Estimated by a model fitted to DFT

crystal, method, remark, ideal work of separation [J/m2]
Fd-3m ZrW2(111)/I4/mmm NbPd3(101) interface, ML-r2SCAN+rVV10, -, 5.36
Pnma LaAsTe(101)/P63/mmc LaSeF(10-10) interface, ML-r2SCAN+rVV10, -, 0.58
Fd-3m YIr2(100)/F-43m CdS(110) interface, ML-r2SCAN+rVV10, this method failed a lab check: work of separation, 1.81
P-3m1 Sb2Te(0001)/R-3m NaN3(01-12) interface, ML-r2SCAN+rVV10, this method failed a lab check: work of separation, 0.23